Estimates for ideal, clean interfaces

{"compound": "HfSe2 (0001) [P-3m1]/InGaN2 (010) [Pmc2_1] [wurtzite (10-10)] interface", "method": "ML-estimated r2SCAN+rVV10", "work of separation [J/m²]": 0.53}
{"compound": "Fm-3m Ba2MgWO6(110) on P4/nmm LaOF(100)", "method": "ML-estimated r2SCAN+rVV10", "work of separation [J/m²]": 0.95}
{"compound": "Ba (110) coating on baddeleyite-type ZrO2 (111)", "method": "ML-estimated r2SCAN+rVV10", "remark": "this method failed a lab check: a work of adhesion's change between two substrates", "work of separation [J/m²]": 0.96}
{"compound": "CuAu (001) [P4/mmm]/NbFeSb (100) [F-43m] interface", "method": "ML-estimated r2SCAN+rVV10", "remark": "this method failed a lab check: work of separation", "work of separation [J/m²]": 2.93}
{"compound": "P63/mmc Co(10-10) on P-421m AgYTe2(100)", "method": "ML-estimated r2SCAN+rVV10", "remark": "this method failed a lab check: work of separation", "work of separation [J/m²]": 1.67}
{"compound": "Cs2P3 (001) [Fmmm]/TcP3 (100) [Pnma] interface", "method": "ML-estimated r2SCAN+rVV10", "work of separation [J/m²]": 0.39}
{"compound": "SiC (111)A [F-43m]/B6P (0001) [R-3m] interface", "method": "ML-estimated r2SCAN+rVV10", "work of separation [J/m²]": 4.49}
{"compound": "TiGa3 (001) [I4/mmm]/Ir3Ge7 (100) [Im-3m] interface", "method": "ML-estimated r2SCAN+rVV10", "work of separation [J/m²]": 2.65}
{"compound": "CaPtO3 (010) [Cmcm]/Ba3P4 (010) [Fdd2] interface", "method": "ML-estimated r2SCAN+rVV10", "work of separation [J/m²]": 2.74}
{"compound": "Pb (111) coating on YF3 (001)", "method": "ML-estimated r2SCAN+rVV10", "remark": "this method failed a lab check: a work of adhesion's change between two substrates", "work of separation [J/m²]": 0.39}
{"compound": "Fm-3m NaH(100) on I41/a SrZnF4(001)", "method": "ML-estimated r2SCAN+rVV10", "work of separation [J/m²]": 0.48}
{"compound": "NbAu2 (10-10) [P6/mmm]/Ta2N (0001) [P-31m] interface", "method": "ML-estimated r2SCAN+rVV10", "work of separation [J/m²]": 5.48}
{"compound": "IrGe4 (0001) [P3_121]/Zr (0001) [P6_3/mmc] interface", "method": "ML-estimated r2SCAN+rVV10", "work of separation [J/m²]": 3.88}
{"compound": "YMg (111) [Pm-3m]/GdAlO3 (110) [Pnma] interface", "method": "ML-estimated r2SCAN+rVV10", "remark": "this method failed a lab check: work of separation", "work of separation [J/m²]": 2.15}
{"compound": "Cu (001) coating on ZrC (001)", "method": "ML-estimated r2SCAN+rVV10", "remark": "this method has passed no lab check, and failed one on pairs that react", "work of separation [J/m²]": 2.45}
{"compound": "Bi (0001) coating on anatase-type TiO2 (101)", "method": "ML-estimated r2SCAN+rVV10", "remark": "this method failed a lab check: a work of adhesion's change between two substrates", "work of separation [J/m²]": 0.32}